Estimated by a model fitted to DFT

Compound  Space group  Case  Method  Remark  Result
CdTe  -  mobile interstitial Nb in the +2 charge state, zinc-blende  estimated HSE06  -  hopping barrier for long-range diffusion 1.31 eV
2H-MoS2  P63/mmc  As_S-Cl_S pair  estimated HSE06  -  binding energy when E_F lies at mid-gap 0.5 eV
alpha-Al2O3  R-3c  substitutional C on the Al sublattice next to an extra, interstitial Li atom  estimated HSE06  shallow levels aren't counted  transition level for 0/-2 relative to the VBM 5.53 eV
rhombohedral LaAlO3  -  Fe in interstitial configuration, q = 0  surrogate r2SCAN  -  hopping barrier for long-range diffusion 1.25 eV
zinc-blende ZnS  F-43m  Zr on the Zn site next to a Mn_i interstitial  ML-predicted HSE06  -  energy released by the reaction Zr_Zn(+2) + Mn_i(+2) → Zr_Zn–Mn_i(+4) -1.4 eV
4H-SiC  -  Be on C's site next to P on C's site  surrogate HSE06  -  binding energy (positive if they attract) (Be_C(-2) + P_C(+1) → Be_C–P_C(-1)) 0.94 eV
indium gallium zinc oxide  No. 10  complex of interstitial vanadium and tin replacing gallium, modeled as an ordered alloy  ML-HSE06  -  E_b (n-type limit, E_F = E_c, energy cost of separating the pair) 0.14 eV
monoclinic HfO2  -  1NN complex of Al at a site normally held by Hf with Ag at a site normally held by Hf  surrogate HSE06  -  charge-conserving binding energy for Ag_Hf(-1) + Al_Hf(-1) → Ag_Hf–Al_Hf(-2) 0.87 eV
wurtzite BeO  -  Ge atom occupying a Be site next to a Cl atom at an interstitial site  ML-HSE06  shallow levels aren't counted  -1/-3 thermodynamic level (from VBM) 8.57 eV
AlAs  -  Ru in interstitial configuration carrying total charge +2, zinc-blende  ML-predicted HSE06  -  migration enthalpy 1.57 eV
monoclinic ZrO2  -  complex of P on the O site and interstitial Li  ML-estimated HSE06  -  binding energy, neutral complex from neutral partners 3.21 eV
C  Fd-3m  Be_C-Ni_C complex  ML-estimated HSE06  shallow levels aren't counted  E(+2/+1) − E_VBM 0.37 eV
AlN  P63mc  interstitial Ti diffusion, wurtzite, charge +4  ML-predicted r2SCAN  -  migration enthalpy 2.09 eV
tetragonal SrTiO3  I4/mcm  single Ta atom replacing Sr directly beside Mn at a site normally held by Sr  ML-HSE06  shallow levels aren't counted  transition level above valence band (+4/+3) 1.1 eV
In0.5Ga0.5As, with In and Ga in alternate (001) planes (the real alloy is mostly random)  -  nearest-neighbour pair of the Zr_In substitutional defect and substitutional P on the Ga site  ML-HSE06  -  binding energy in the neutral charge state 0.2 eV
zinc-blende InP  -  Mn substituting for In next to Fe at an interstitial site  ML-estimated HSE06  -  energy gain upon Mn_In(-1) + Fe_i(+1) → Mn_In–Fe_i(0) 0.89 eV
GaN  P63mc  0 state of Sn interstitial, wurtzite  ML-estimated HSE06  -  migration enthalpy 1.39 eV
zinc-blende ZnSe  -  substitutional As on the Se sublattice paired with Sr replacing a Zn atom  ML-predicted HSE06  -  binding energy for E_F pinned at mid-gap -0.05 eV
rutile SnO2  -  Sb_Sn-Si_O pair  ML-HSE06  shallow levels aren't counted  (+5/+3) level measured from the valence band maximum 1.24 eV
bixbyite Sc2O3  -  Cl_O-Ti_Sc pair  ML-estimated HSE06  -  binding energy of the neutral pair 1.24 eV
Hf0.5Zr0.5O2 in hafnia's polar orthorhombic form, with Hf and Zr in alternate (001) planes  -  interstitial N and Ca occupying one Zr site on neighbouring sites  estimated HSE06  shallow levels aren't counted  energy of the -1/-3 transition below the conduction band bottom 2.6 eV
2H-WSe2  P63/mmc  H_i defect and interstitial Fe on neighbouring sites  ML-estimated HSE06  -  complex binding energy with E_F at the conduction band's bottom 0.49 eV
diamond cubic Si  -  Li_i interstitial beside S on the Si site  estimated HSE06  -  binding energy (positive if they attract) (S_Si(0) + Li_i(+1) → S_Si–Li_i(+1)) 0.69 eV
zinc-blende ZnTe  -  interstitially diffusing Mg in charge state 0  ML-HSE06  -  migration enthalpy 1.03 eV
zinc blende BAs  -  interstitial vanadium diffusion, q=0  estimated r²SCAN  -  migration barrier 1.71 eV
β-Ga2O3  -  complex of S at an O site and a Cr atom at an interstitial site  surrogate HSE06  -  energy released by the reaction S_O(+2) + Cr_i(+2) → S_O–Cr_i(+4) -0.69 eV
alpha-Ge  -  complex of a Sb_Ge substitution and a beryllium atom at an interstitial site  ML-estimated HSE06  -  binding energy of the pair in charge state +1 0.35 eV
wurtzite ZnO  P63mc  nearest-neighbour pair of substitutional S on the O site and a single Sn atom replacing Zn  ML-estimated HSE06  shallow levels aren't counted  energy of the +1/0 transition above the valence band top 2.46 eV
α-quartz SiO2  -  C_Si-Li_i complex  surrogate HSE06  -  neutral-state association energy 1.89 eV
TaN  P-6m2  lanthanum hopping via vacancies, WC-type, on Ta's site, paired with a vacancy of Ta  ML-estimated r2SCAN  -  kinetic barrier to long-range diffusion 4.29 eV
BN  F-43m  Zr at a site normally held by B and the B vacancy on neighbouring sites  ML-HSE06  shallow levels aren't counted  -1/-2 charge-state transition energy above the VBM 3.19 eV
MgO  Fm-3m  nearest-neighbour configuration of the H_i defect and one I atom in place of a host O atom  ML-estimated HSE06  -  binding energy (positive if they attract) (I_O(+1) + H_i(-1) → I_O–H_i(0)) 0.97 eV